Estimates, from a fitted model

compound | ML-estimated ΔH_f [eV/atom]
BaSb4H6S5O9 is -1.1
K2CdCl4 is -1.9
ScAlPd2 is -0.9
cubic Mn3Ni (Pm-3m) is -0.13
Cu0.92Co1.57Ni0.5S4 is -0.50
MnTeO4 is -1.5
Zr5Te4Au9S3 is -0.8
Rb5SbS5 is -1.2
ErZn2 is -0.44
CaGaSiO4F is -3.1
GaBiS is -0.53
LiBBr4 is -1.0
Ni0.092Ta0.828As is -0.56
Mg0.97Fe0.03O is -3.1
RbBa2ClF8 is -2.8
NaTi2Cl9 is -1.8